Estimated by a model fitted to DFT

- orthorhombic NbB(010) with a hexagonal La(0001) overlayer: ML-estimated r2SCAN+rVV10 work of interfacial separation 3.1 J/m^2
- Im-3m Mo(110) on Cmc21 Rb2Se3(010): ML-estimated r2SCAN+rVV10 (remark: this method failed a lab check: work of separation) work of interfacial separation 2.2 J/m^2
- trigonal Se(10-10) with an orthorhombic GeS(100) overlayer: ML-estimated r2SCAN+rVV10 work of interfacial separation 0.3 J/m^2
- cubic Mg2Sn(111) with a rhombohedral Sb2Te3(0001) overlayer: ML-estimated r2SCAN+rVV10 work of interfacial separation 0.5 J/m^2
- tetragonal V5Si3(110) with a MAX-phase Ti2GaN(10-10) overlayer: ML-estimated r2SCAN+rVV10 work of interfacial separation 2.5 J/m^2
- Na(110) coating on C-terminated Ti3AlC(111) (antiperovskite structure): ML-estimated r2SCAN+rVV10 (remark: this method has passed no lab check, and failed one on pairs that react) work of separation (WoS) 1.5 J/m^2
- Ce(111) on B-ended ZrB2(0001) (aluminium diboride structure): ML-estimated r2SCAN+rVV10 (remark: this method has passed no lab check, and failed one on pairs that react) work of separation (WoS) 5.7 J/m^2
- rock-salt LiF(100) with a tetragonal TiAl3(001) overlayer: ML-estimated r2SCAN+rVV10 (remark: this method failed a lab check: work of separation) work of interfacial separation 0.7 J/m^2
- orthorhombic ScSi(111) with a tetragonal Ni3P(110) overlayer: ML-estimated r2SCAN+rVV10 work of interfacial separation 2.7 J/m^2
- orthorhombic Ru5Si3(110) with a hexagonal WC(10-11) overlayer: ML-estimated r2SCAN+rVV10 work of interfacial separation 5 J/m^2
- Fm-3m Cu(100) on P63/mmc PtSn(10-10): ML-estimated r2SCAN+rVV10 work of interfacial separation 2.1 J/m^2
- Pt3Sn(111) coating on SiO2(001) (α-cristobalite structure): ML-estimated r2SCAN+rVV10 (remark: this method failed a lab check: a work of adhesion's change between two substrates) work of separation (WoS) 1.6 J/m^2
- P42/n Zr3Ge(100) on P4/nmm InBi(001): ML-estimated r2SCAN+rVV10 work of interfacial separation 2.1 J/m^2
- rhombohedral GeTe(11-20) with a fcc Au(111) overlayer: ML-estimated r2SCAN+rVV10 (remark: this method failed a lab check: work of separation) work of interfacial separation 1.1 J/m^2
- monoclinic HfZrO4(001) [ferroelectric hafnia (100)] with a tetragonal PtS(101) overlayer: ML-estimated r2SCAN+rVV10 work of interfacial separation 1.1 J/m^2
- cubic InSb(100) with a β′-TaRu(110) overlayer: ML-estimated r2SCAN+rVV10 (remark: this method failed a lab check: work of separation) work of interfacial separation 2.5 J/m^2
- trigonal Pd3P2S8(0001) with a cubic BaNbO3(111) overlayer: ML-estimated r2SCAN+rVV10 (remark: this method failed a lab check: work of separation) work of interfacial separation 0.7 J/m^2
- monoclinic Bi2In4S9(100) with a cubic Laves phase PrPt2(110) overlayer: ML-estimated r2SCAN+rVV10 (remark: this method failed a lab check: work of separation) work of interfacial separation 1.4 J/m^2
- tetragonal Pd4Se(001) with a C15 YRh2(100) overlayer: ML-estimated r2SCAN+rVV10 work of interfacial separation 4.5 J/m^2
- hexagonal ZnO(10-10) with a hexagonal Tc(10-10) overlayer: ML-estimated r2SCAN+rVV10 (remark: this method failed a lab check: work of separation) work of interfacial separation 2.2 J/m^2
- trigonal La2O3(0001) with a cubic Tl2PtCl6(111) overlayer: ML-estimated r2SCAN+rVV10 work of interfacial separation 0.7 J/m^2
- cubic MgAu(110) with a cubic LaZn(110) overlayer: ML-estimated r2SCAN+rVV10 work of interfacial separation 1.9 J/m^2
- trigonal MgBe2N2(0001) with a monoclinic ZrTe3(001) overlayer: ML-estimated r2SCAN+rVV10 (remark: this method failed a lab check: work of separation) work of interfacial separation 0.3 J/m^2
- tetragonal VNi3(001) with a 1T-PtTe2(0001) overlayer: ML-estimated r2SCAN+rVV10 work of interfacial separation 2.2 J/m^2